# Predictions of a model fitted to DFT for real and hypothetical materials (not simulated directly)

formula & space group & method & magnitude of the piezoelectric charge constant under hydrostatic pressure [pC/N] \\
\hline
VCr2CuO6 & R3 & ML-r2SCAN+U and HSE06 & 1.42 \\
Ca3Al3Sn2As3O19 & Cmc21 & ML-DFT-r2SCAN & 0.46 \\
Er4Mg3Cd2HgS12 & Cm & ML-r2SCAN+rVV10 and r2SCAN & 2.44 \\
W4AlMgYGdO14 & P2_1 & ML-r2SCAN and HSE06 & 0.72 \\
Ti2Sr3O7 & Pm & ML-DFT-r2SCAN & 24.31 \\
GeV7O12 & P1 & ML-r2SCAN+U and HSE06 & 1.80 \\
SrAs2Se4 & P1 & ML-r2SCAN+rVV10 and r2SCAN & 13.48 \\
ZrTa(PO4)3 & R3c & ML-DFT-r2SCAN & 0.56 \\
In2GeS & I-42d & ML-r2SCAN+rVV10 and r2SCAN & 0.14 \\
La3AgSiS7 & P63 & ML-DFT-r2SCAN & 0.55 \\
V2GaYO8 & I-4m2 & ML-DFT-r2SCAN & 0.00 \\
TaAg3S2Se2 & Cmm2 & ML-r2SCAN+rVV10 and r2SCAN & 0.43 \\
TaAlCa2N4 & Pmn2_1 & ML-DFT-r2SCAN & 12.18 \\
HgAg2TeSeS3 & Cm & ML-DFT-r2SCAN & 14.62 \\
GeS (germanium monosulfide) & P2_12_12_1 & ML-DFT-r2SCAN & 0.30 \\
H2MgTiO4 & I-4 & ML-DFT-r2SCAN & 0.63 \\